Estimates for ideal, clean interfaces

a Ti6O(10-10)/CaSb2O6(11-20) stack was studied in ML-r²SCAN+rVV10 (remark: this method failed a lab check: work of separation), where its work of interfacial separation equals 5.27 J/m2.